Estimates for ideal, clean interfaces

ferroelectric orthorhombic ZrO2(100)/trirutile Bi2MgO6(100)
functional: estimated r2SCAN+rVV10
work per unit area to separate the interface into two free surfaces: 1.53 J m-2

Ba(110)/niobium monoxide-structured NbO(110) interface
functional: estimated r2SCAN+rVV10
remark: this method has passed no lab check, and failed one on pairs that react
reversible work per unit area to separate the interface into two free surfaces: 1.82 J m-2